ML estimates for real and hypothetical materials

* RhAg₂Fe₃ (Cmmm, No. 65), Ag–Rh antisite pair, charge: 0: ML-DFT-r2SCAN energy required to interchange two atoms on nearby lattice sites -0.06 eV
* Ta₃Te₃₂W₉ (R3̄, No. 148): ML-DFT-r2SCAN shear modulus 17.9 GPa
* YMnZr (Pnma), (112) surface: ML-DFT-r2SCAN work function φ 3.49 eV
* non-crystalline MgO-SiO₂-Sc₂O₃ (molar ratio 65.2:24.3:10.5): ML-DFT-HSE06 (remark: a learned potential made the glass) estimated band gap including tail states 5.14 eV
* ScV2C3 (P4/nmm), (001) surface: ML-DFT-r2SCAN E_surf 1.43 J/m2
* WO(PO₄) (P2₁, No. 4), (010) face, from the bulk band edges: ML-DFT-HSE06 E_vac − E_VBM 7.17 eV
* AlAsSb (Sb fraction 0.375)/InP heterojunction, strained to GaAs (001): ML-HSE06 + SOC (remark: this method failed a lab check) CBM of InP relative to AlAs₀.₆₂₅Sb₀.₃₇₅ -0.25 eV
* non-crystalline S₇₀Ge₁₇Se₁₃: ML-r2SCAN+rVV10 (remark: a learned potential made the glass) material density 2.65 g/cc
* non-crystalline Ga₀.₈₉Sc₀.₁₁O₀.₃₂N₀.₇₉: ML-DFT-r2SCAN (remark: a learned potential made the glass) static relative permittivity 13.7
* Y2MgIr2 (P4/mbm): ML-DFT-r2SCAN formation energy -0.69 eV atom⁻¹
* non-crystalline SiO₂-La₂O₃-Ta₂O₅ (molar ratio 79.5:15.7:4.8): ML-DFT-r2SCAN (remark: a learned potential made the glass) formation energy per atom (ΔE_f) -3.13 eV atom⁻¹
* calcium magnesium nitride (011̄1) surface (P3̄m1, No. 164), from the bulk band edges: ML-DFT-HSE06 E_vac − E_VBM 3.52 eV
* Al₀.₆₈₇₅Ga₀.₃₁₂₅As₀.₄₃₇₅Sb₀.₅₆₂₅/AlAsSb (Sb fraction 0.4375) heterojunction, strained to GaAs (001): ML-HSE06 + SOC (remark: this method failed a lab check) VBM of Al₀.₆₈₇₅Ga₀.₃₁₂₅As₀.₄₃₇₅Sb₀.₅₆₂₅ relative to AlAs₀.₅₆₂₅Sb₀.₄₃₇₅ 0.28 eV
* Hf₅CuSn₃ (P6₃/mcm, No. 193): ML-DFT-PBEsol incompressibility 129 GPa
* Bi3MnGe2O11 (Pnnn): ML-DFT-r2SCAN (remark: without LO-TO splitting) maximum zone-center phonon frequency (no LO-TO splitting) 800 cm-1
* Li2GeSiS4 (Pmn21): ML-DFT-HSE06 estimated electronic band gap 2.87 eV